These calculated values have been blurred a little, so none is exact

approximate hybrid DFT (HSE06) run on corundum (Al₂O₃), (Y_Al + Cl_O) complex finished: binding energy for Fermi energy at the valence band edge (positive if bound) = 0.2 eV
approximate hybrid DFT (HSE06) run on bixbyite In₂O₃ (space group Ia-3, cubic), (Zr_In + Zn_In) complex finished: binding energy for Zn_In⁰ + Zr_In¹⁺ ⇌ (Zn_In–Zr_In)¹⁺ (positive if bound) = 0.73 eV